Surrogate-model predictions

monoclinic Ga₂O₃, selenium-nitrogen pair (Se_O–N_O) by surrogate HSE06 hybrid DFT → Eb (> 0 is attractive) for neutral defects 0.12 eV
CuAu-type In₀.₅Ga₀.₅As, selenium-sulfur pair (Se_As–S_As), compositionally ordered alloy by ML-predicted HSE06 hybrid DFT → Eb (> 0 is attractive) for (S_As–Se_As)[+2] formed from S_As[+1] + Se_As[+1] -0.27 eV
β-Si3N4 (P63/m), Li on Si's site next to Se on N's site by ML-HSE06 hybrid DFT → Eb (> 0 is attractive) for (Li_Si–Se_N)[−2] formed from Li_Si[−3] + Se_N[+1] 2.88 eV
cubic GaAs, tungsten-iron pair (W_Ga–Fe_Ga) by surrogate HSE06 hybrid DFT → Eb (> 0 is attractive) for (Fe_Ga–W_Ga)[+1] formed from Fe_Ga[0] + W_Ga[+1] 0.47 eV
bixbyite Y₂O₃, lutetium-copper pair (Lu_Y–Cu_Y) by ML-predicted HSE06 hybrid DFT → Eb (> 0 is attractive) for (Cu_Y–Lu_Y)[0] formed from Cu_Y[0] + Lu_Y[0] 0.25 eV
GaSb-I, hafnium-chlorine pair (Hf_Ga–Cl_Sb) by ML-HSE06 hybrid DFT → Eb (> 0 is attractive) for neutral defects 0.72 eV
monoclinic HfO₂ (P2₁/c, no. 14), molybdenum-fluorine pair (Mo_Hf–F_O) by surrogate HSE06 hybrid DFT → Eb (> 0 is attractive) for neutral defects 1.34 eV
C (Fd3̄m, no. 227), oxygen-chlorine pair (Oᵢ–Cl_C) by ML-estimated HSE06 hybrid DFT → Eb (> 0 is attractive) for neutral defects 4.62 eV
4H-SiC (P63mc), interstitial Li next to interstitial N by ML-HSE06 hybrid DFT → Eb (> 0 is attractive) for (Liᵢ–Nᵢ)[0] formed from Liᵢ[+1] + Nᵢ[−1] 1.93 eV
wurtzite GaN (P6₃mc, no. 186), hafnium-fluorine pair (Hf_Ga–F_N) by surrogate HSE06 hybrid DFT → Eb (> 0 is attractive) for p-type limit, EF = Ev -1.07 eV
BN (F-43m), W on B's site next to interstitial F by ML-HSE06 hybrid DFT → Eb (> 0 is attractive) for (W_B–Fᵢ)[−2] formed from W_B[−1] + Fᵢ[−1] 0.73 eV
Cu₂O (Pn3̄m, no. 224), vacancy-beryllium pair (Va_O–Be_Cu) by surrogate HSE06 hybrid DFT → Eb (> 0 is attractive) for (Be_Cu–Va_O)[0] formed from Be_Cu[0] + Va_O[0] 0.18 eV
B1 MgO, carbon-aluminum pair (Cᵢ–Al_Mg) by ML-estimated HSE06 hybrid DFT → Eb (> 0 is attractive) for (Al_Mg–Cᵢ)[+3] formed from Al_Mg[+1] + Cᵢ[+2] -0.41 eV
zinc-blende CdTe (F-43m), interstitial Fe next to interstitial H by ML-predicted HSE06 hybrid DFT → Eb (> 0 is attractive) for neutral defects 0.53 eV
2H-MoS₂ (P6₃/mmc, no. 194), nitrogen-carbon pair (Nᵢ–Cᵢ) by surrogate HSE06 hybrid DFT → Eb (> 0 is attractive) for (Cᵢ–Nᵢ)[+1] formed from Cᵢ[+1] + Nᵢ[0] 2.8 eV
ordered Hf₀.₅Zr₀.₅O₂ (Pc, no. 7), titanium-strontium pair (Ti_Hf–Sr_Hf), compositionally ordered alloy by estimated HSE06 hybrid DFT → Eb (> 0 is attractive) for (Sr_Hf–Ti_Hf)[+1] formed from Sr_Hf[+1] + Ti_Hf[0] 0.64 eV
bixbyite In₂O₃, calcium-beryllium pair (Ca_In–Be_In) by estimated HSE06 hybrid DFT → Eb (> 0 is attractive) for EF = Ev + Eg/2 0.5 eV
cubic Sc₂O₃, tantalum-bromine pair (Ta_Sc–Br_O) by ML-HSE06 hybrid DFT → Eb (> 0 is attractive) for neutral defects 0.91 eV
Si-I, vacancy-aluminum pair (Va_Si–Al_Si) by estimated HSE06 hybrid DFT → Eb (> 0 is attractive) for neutral defects 1.76 eV
α-Al2O3 (R-3c), N on O's site next to interstitial Na by ML-HSE06 hybrid DFT → Eb (> 0 is attractive) for p-type limit, EF = Ev -1.12 eV
diamond-cubic Ge (Fd3̄m, no. 227), nitrogen-carbon pair (Nᵢ–C_Ge) by ML-predicted HSE06 hybrid DFT → Eb (> 0 is attractive) for (C_Ge–Nᵢ)[−1] formed from C_Ge[0] + Nᵢ[−1] 0.96 eV
2H-WS₂, chromium-vacancy pair (Crᵢ–Va_W) by ML-predicted HSE06 hybrid DFT → Eb (> 0 is attractive) for (Va_W–Crᵢ)[−1] formed from Va_W[−2] + Crᵢ[+1] 3.28 eV
cubic BAs (F-43m), Mg on B's site next to Si on As's site by ML-HSE06 hybrid DFT → Eb (> 0 is attractive) for (Mg_B–Si_As)[−1] formed from Mg_B[−1] + Si_As[−1] + h⁺ -0.12 eV
anatase TiO2 (I41/amd), K on Ti's site next to W on Ti's site by estimated HSE06 hybrid DFT → Eb (> 0 is attractive) for (K_Ti–W_Ti)[+3] formed from K_Ti[+1] + W_Ti[+2] -0.04 eV
zinc-blende Si₀.₅Ge₀.₅, nitrogen-indium pair (Nᵢ–In_Si), compositionally ordered alloy by ML-predicted HSE06 hybrid DFT → Eb (> 0 is attractive) for neutral defects 0.75 eV
wurtzite AlN, manganese-arsenic pair (Mn_Al–As_N) by ML-estimated HSE06 hybrid DFT → Eb (> 0 is attractive) for EF = Ev + Eg/2 0.53 eV
monoclinic ZrO₂, vacancy-nitrogen pair (Va_Zr–N_O) by ML-HSE06 hybrid DFT → Eb (> 0 is attractive) for (N_O–Va_Zr)[0] formed from N_O[+1] + Va_Zr[−1] 4.45 eV
hexagonal La₂O₃ (P3̄m1, no. 164), tungsten-antimony pair (W_La–Sb_La) by ML-estimated HSE06 hybrid DFT → Eb (> 0 is attractive) for (Sb_La–W_La)[−2] formed from Sb_La[−2] + W_La[0] 0.83 eV
ceria (CeO₂), selenium-carbon pair (Se_O–C_O) by estimated HSE06 hybrid DFT → Eb (> 0 is attractive) for (C_O–Se_O)[0] formed from C_O[0] + Se_O[0] 1.26 eV
sinoite (Si₂N₂O), vacancy-gallium pair (Va_Si–Ga_Si) by estimated HSE06 hybrid DFT → Eb (> 0 is attractive) for (Ga_Si–Va_Si)[−1] formed from Ga_Si[−1] + Va_Si[0] 0.44 eV
zinc-blende AlAs (F-43m), Sr on Al's site next to interstitial N by estimated HSE06 hybrid DFT → Eb (> 0 is attractive) for (Sr_Al–Nᵢ)[−2] formed from Sr_Al[−1] + Nᵢ[−1] -0.2 eV
quartz (SiO₂) (P3₂21, no. 154), complex of the vanadium interstitial and the lithium interstitial by estimated HSE06 hybrid DFT → Eb (> 0 is attractive) for (Liᵢ–vanadiumᵢ)[+2] formed from Liᵢ[+1] + vanadiumᵢ[+1] -0.93 eV